Output of a DFT surrogate.

crystal & symmetry & case & functional & result \\
\hline
niobium disulphide & R3m & S$_{\mathrm{i}}$ migration, path: the easiest & ML-r2SCAN+rVV10 on a learned potential's paths & barrier height for migration 0.5 eV \\
Li2 Pt1 Se4 Si1 & No. 121 & - & ML-r2SCAN+rVV10 & direction-averaged phonon thermal conductivity of the isotopically pure crystal at 300 K from the Boltzmann transport equation with r2SCAN 5 W m-1 K-1 \\
Hg2NiCl6 & C2/m & - & ML-r2SCAN+U & G-modulus 8 GPa \\
CaAgSb & Pnma & at 300 K & ML-r2SCAN meta-GGA & lattice contribution to thermal conductivity in the isotopically pure limit 0.9 W m-1 K-1 \\